## CdZn3S4 in P-43m, #215, S_Zn center
ML-HSE06 results
remark: further charges may be stable
(0/+) CTL above the VBM: 0.75 eV

## Cu3TaTe4 in P-43m, #215, Pt_Cu center
ML-HSE06 results
remark: further charges may be stable
(0/+) CTL above the VBM: 0.31 eV

## Bi2O3 in Pccn, interstitial O
ML-HSE06 results
remark: further charges may be stable
(0/+) CTL above the VBM: 0.78 eV

## S20H14O2 in P-1, #2, V_S center
ML-r2SCAN+rVV10 with HSE06 band edges results
remark: further charges may be stable
(0/+) CTL above the VBM: 0.18 eV

## RhSnS in P2_1/c, #14, H_i center
ML-DD-RSH-CAM results
remark: further charges may be stable
(0/+) CTL above the VBM: 0.37 eV

## Bi2O2S in Pnnm, #58, V_O center
ML-DD-RSH-CAM results
remark: further charges may be stable
(0/+) CTL above the VBM: 1.54 eV

## K3LiP2O7 in C222_1, #20, V_O center
ML-r2SCAN with HSE06 band edges results
remark: further charges may be stable
(0/+) CTL above the VBM: 2.35 eV

## Sr2BiV3O11 in P-1, #2, La_Sr center
ML-HSE06 results
remark: further charges may be stable
(0/+) CTL above the VBM: 2.95 eV

## Cd2GeSiAs4 in I-4, As vacancy
ML-DD-RSH-CAM results
remark: further charges may be stable
(0/+) CTL above the VBM: 0.44 eV

## RbSb2 in C2/m, #12, W_Sb center
ML-HSE06 results
remark: further charges may be stable
(0/+) CTL above the VBM: 0.29 eV

## NaZn2(HPO4)(PO4) in P-1, #2, V_O center
ML-HSE06 results
remark: further charges may be stable
(0/+) CTL above the VBM: 2.10 eV

## CaTiSiO5 in C2/c, #15, H_i center
ML-r2SCAN with HSE06 band edges results
remark: further charges may be stable
(0/+) CTL above the VBM: 3.99 eV

## MgBe2S3 in Cc, #9, Mg_i center
ML-HSE06 results
remark: further charges may be stable
(0/+) CTL above the VBM: 3.55 eV

## B1 KF, Sr_K center
ML-r2SCAN+rVV10 with HSE06 band edges results
remark: further charges may be stable
(0/+) CTL above the VBM: 7.86 eV

## Cu2O3 in Fdd2, #43, Ni_Cu center
ML-r2SCAN with HSE06 band edges results
remark: further charges may be stable
(0/+) CTL above the VBM: 0.98 eV

## CdSiP2 in Pca2_1, #29, V_P center
ML-HSE06 results
remark: further charges may be stable
(0/+) CTL above the VBM: 0.89 eV

## Cu2CdGeS4 in Pmn21, Cd on Ge's site
ML-HSE06 results
remark: further charges may be stable
(0/+) CTL above the VBM: 0.03 eV

## BN in P6_3/mmc, #194, V_N center
ML-r2SCAN+rVV10 with HSE06 band edges results
remark: further charges may be stable
(0/+) CTL above the VBM: 3.27 eV

## YAlO3 in Pnma, #62, Si_Al center
ML-DD-RSH-CAM results
remark: further charges may be stable
(0/+) CTL above the VBM: 7.88 eV

## La2O2(O2) in C2/m, C on O's site
ML-r2SCAN with HSE06 band edges results
remark: further charges may be stable
(0/+) CTL above the VBM: 2.52 eV

## YSF in P4/nmm, #129, P_S center
ML-r2SCAN with HSE06 band edges results
remark: further charges may be stable
(0/+) CTL above the VBM: 0.86 eV

## gold(III) oxide (Au2O3) in Fdd2, Nd incorporated on the Au sublattice
ML-DD-RSH-CAM results
remark: further charges may be stable; 4f levels left out
(0/+) CTL above the VBM: 0.81 eV

## BaZnO2 in Pna2_1, #33, Tb_Ba center
ML-HSE06 results
remark: further charges may be stable; 4f levels left out
(0/+) CTL above the VBM: 3.72 eV

## Hf2W5O19 in Fdd2, Ti on Hf's site
ML-HSE06 results
remark: further charges may be stable
(0/+) CTL above the VBM: 0.74 eV